a CaSi/Ge(001) Schottky junction was studied in ML-r²SCAN with HSE06 band edges (remark: this method failed a lab check), where its Schottky barrier height for electrons equals 0.43 eV.
Within ML-r²SCAN with HSE06 band edges, a Be2Fe/β-Ga2O3(-201) Schottky junction (remark: this method failed a lab check) is found to have a Schottky barrier height for electrons of -0.43 eV.
a Sc3CoC4/AlN(0001) Schottky junction was studied in ML-r²SCAN with HSE06 band edges (remark: this method failed a lab check), where its Schottky barrier height for electrons equals 2.38 eV.
Within ML-r²SCAN with HSE06 band edges, a HfH2/ZnS(110) Schottky junction (remark: this method failed a lab check) is found to have a Schottky barrier height for electrons of 1.06 eV.
Within ML-r²SCAN with HSE06 band edges, a ScRh/AlN(10-10) Schottky junction (remark: this method failed a lab check) is found to have a Schottky barrier height for electrons of 2.48 eV.
an ErAs/6H-SiC(0001) Schottky junction was studied in ML-r²SCAN with HSE06 band edges (remark: this method failed a lab check; 4f levels left out), where its Schottky barrier height for electrons equals 1.39 eV.
Within ML-r²SCAN with HSE06 band edges, an YB12/SiGe(110) Schottky junction (remark: this method failed a lab check) is found to have a Schottky barrier height for electrons of 0.64 eV.
a ZrCr2/GaSb(001) Schottky junction was studied in ML-r²SCAN with HSE06 band edges (remark: this method failed a lab check), where its Schottky barrier height for electrons equals 0.38 eV.
Within ML-r²SCAN with HSE06 band edges, Mo5Si3 on β-Ga2O3(-201) (remark: this method failed a lab check) is found to have a Schottky barrier height for electrons of 0.07 eV.
Within ML-r²SCAN with HSE06 band edges, a LaCu2/3C-SiC(110) Schottky junction (remark: this method failed a lab check) is found to have a Schottky barrier height for electrons of 0.69 eV.
Within ML-r²SCAN with HSE06 band edges, an YPt2/GaSb(001) Schottky junction (remark: this method failed a lab check) is found to have a Schottky barrier height for electrons of 0.22 eV.
Within ML-r²SCAN with HSE06 band edges, Hf5Sn3 on AlN(0001) (remark: this method failed a lab check) is found to have a Schottky barrier height for electrons of 2.17 eV.
Within ML-r²SCAN with HSE06 band edges, a ScAu/InAlP2(110) Schottky junction (remark: this method failed a lab check) is found to have a Schottky barrier height for electrons of 0.90 eV.
a V3Sb/Ge(110) Schottky junction was studied in ML-r²SCAN with HSE06 band edges (remark: this method failed a lab check), where its Schottky barrier height for electrons equals 0.58 eV.
Within ML-r²SCAN with HSE06 band edges, VPd3 on InGaP2(001) (remark: this method failed a lab check) is found to have a Schottky barrier height for electrons of 0.88 eV.
Mo8P5 on c-BN(001) was studied in ML-r²SCAN with HSE06 band edges (remark: this method failed a lab check), where its Schottky barrier height for electrons equals 3.27 eV.
ZrNi on GaP(001) was studied in ML-r²SCAN with HSE06 band edges (remark: this method failed a lab check), where its Schottky barrier height for electrons equals 1.02 eV.
a TaPt2/N-terminated diamond(001) Schottky junction was studied in ML-r²SCAN with HSE06 band edges (remark: this method failed a lab check), where its Schottky barrier height for electrons equals 3.40 eV.
Within ML-r²SCAN with HSE06 band edges, a CuZn/AlN(10-10) Schottky junction (remark: this method failed a lab check) is found to have a Schottky barrier height for electrons of 2.93 eV.
a PtAl2/Ge(111) Schottky junction was studied in ML-r²SCAN with HSE06 band edges (remark: this method failed a lab check), where its Schottky barrier height for electrons equals 0.69 eV.
Within ML-r²SCAN with HSE06 band edges, VNi2 on β-Ga2O3(001) (remark: this method failed a lab check) is found to have a Schottky barrier height for electrons of 0.20 eV.
Within ML-r²SCAN with HSE06 band edges, a VZn3/c-BN(001) Schottky junction (remark: this method failed a lab check) is found to have a Schottky barrier height for electrons of 3.24 eV.
a HfNi2Si2/InAlAs2(110) Schottky junction was studied in ML-r²SCAN with HSE06 band edges (remark: this method failed a lab check), where its Schottky barrier height for electrons equals 0.51 eV.
AuGa2 on diamond(001) was studied in ML-r²SCAN with HSE06 band edges (remark: this method failed a lab check), where its Schottky barrier height for electrons equals 4.64 eV.
a TiS/AlN(000-1) Schottky junction was studied in ML-r²SCAN with HSE06 band edges (remark: this method failed a lab check), where its Schottky barrier height for electrons equals 1.80 eV.
an Ag3Sb/Si(001) Schottky junction was studied in ML-r²SCAN with HSE06 band edges (remark: this method failed a lab check), where its Schottky barrier height for electrons equals 0.58 eV.
CrB2 on CdSe(10-10) was studied in ML-r²SCAN with HSE06 band edges (remark: this method failed a lab check), where its Schottky barrier height for electrons equals -0.17 eV.
a Sc5Si3/c-BN(001) Schottky junction was studied in ML-r²SCAN with HSE06 band edges (remark: this method failed a lab check), where its Schottky barrier height for electrons equals 3.20 eV.
a Nb6C5/ZnS(001) Schottky junction was studied in ML-r²SCAN with HSE06 band edges (remark: this method failed a lab check), where its Schottky barrier height for electrons equals 1.01 eV.
Within ML-r²SCAN with HSE06 band edges, a ScAg/AlN(000-1) Schottky junction (remark: this method failed a lab check) is found to have a Schottky barrier height for electrons of 1.61 eV.
Within ML-r²SCAN with HSE06 band edges, a ZrH/AlP(001) Schottky junction (remark: this method failed a lab check) is found to have a Schottky barrier height for electrons of 0.43 eV.
a Pt7Cu/ZnO(0001) Schottky junction was studied in ML-r²SCAN with HSE06 band edges (remark: this method failed a lab check), where its Schottky barrier height for electrons equals 1.01 eV.